Output of a DFT surrogate for possibly hypothetical materials (not simulated directly):

At the ML-r²SCAN+U level, TlCdCrCl6 (P-31c) shows an electron effective mass m* of 8 m_0.